ML estimates for real and hypothetical materials (not calculations)

Crystal; Functional; Valence band offset Ev(film) − Ev(substrate) [eV]
tetragonal Ba2HfS4 (001) on a tetragonal AlInP2 (112) [zincblende (110)] substrate; ML-r2SCAN+rVV10 with HSE06 band edges; -0.81
cubic GeTe (100) on an orthorhombic Sb2S3 (101) substrate, fit 3; ML-r2SCAN+rVV10 with HSE06 band edges; 1.71